Estimates, from a fitted model

Columns: ML-estimated elastic stiffness c_33 [GPa]; ML-estimated average volume per atom [Å³]; ML-estimated thermal conductivity λ [W/(m K)]; ML-estimated incompressibility [GPa]
Ba5As3O12F: 134, 17.14, 1.72, 69
ZnH2: 49.0, 11.14, 5.01, 23
Te0.3O0.7: 71, 13.96, 2.93, 54
YbRh2B2C: 302, 11.83, 17.4, 200
TiSi0.7Ge1.27: 342, 15.25, 39.2, 130
Ca2FeIO3 (P4/nmm): 85, 16.86, 3.35, 68
KBiF4 (potassium bismuth fluoride): 65, 16.07, 1.03, 42
TiAlVN: 334, 12.23, 27.1, 180
NiC6 (nickel carbide): 345, 8.48, 49.3, 180
BeCa2F6: 127, 12.35, 3.54, 71
intermetallic HfW3 (P6_3/mmc, #194): 403, 17.13, 51, 240
PrCoSi2 (praseodymium cobalt silicide): 208, 17.30, 21.0, 120
CoPtO3 (cobalt platinum oxide) (R-3c, #167): 266, 10.40, 9.7, 200
Nb5NiB2 (niobium nickel boride) (I4/mcm, #140): 357, 13.89, 22.7, 230
AlSe (aluminum selenide): 32.2, 24.3, 14.3, 30
Mg0.94Mn0.06O2H2: 50, 8.17, 11.1, 42
ErMn6GaGe5 (erbium manganese gallium germanide): 274, 14.91, 4.04, 120